MgHfCu4 (F-43m) by ML-r²SCAN → G-modulus 66 GPa
Li5Mo7N12 (Pm) by ML-r²SCAN → G-modulus 136 GPa
Ag2BiS3 (Pnna) by ML-r²SCAN → G-modulus 12.8 GPa
Gd2Fe17Ru2C5 (Pmmm) by ML-PBEsol → G-modulus 102 GPa
K3Ca5Ru4Ta4O24 (Cmmm) by ML-r²SCAN → G-modulus 96 GPa
Ta5W11 (Pm) by ML-r²SCAN → G-modulus 123 GPa
Ti2(PO4)3 (R-3c) by ML-r²SCAN → G-modulus 43.7 GPa
Na3ScCr2S6 (C2/m) by ML-r²SCAN → G-modulus 40.1 GPa
Mo5Ga4 (I4/m) by ML-r²SCAN → G-modulus 88 GPa
AgSbSe3 (R3m) by ML-r2SCAN+rVV10 → G-modulus 13.2 GPa
ReI2 (P63/mmc) by ML-r2SCAN+D4 → G-modulus 10.9 GPa
Ta8Au4C3N3 (P4/mbm) by ML-r²SCAN → G-modulus 108 GPa